Surrogate-model predictions for materials that may not exist:

ML-DFT (r2SCAN) predicts that the Mn-V-Ir-Al compound MnVIr$_4$Al$_2$ in P4/mmm has a largest site-resolved magnetic moment of 3.85 μB.
ML-r2SCAN+U gives K4CuSeO6 in P-1 a largest site-resolved magnetic moment of 0.65 μB.
ML-r2SCAN+rVV10 predicts that FeBaTe3O8 in C2 has a largest site-resolved magnetic moment of 3.35 μB.
ML-DFT (r2SCAN) gives V2PdAg2N in P-3m1 a largest site-resolved magnetic moment of 0.70 μB.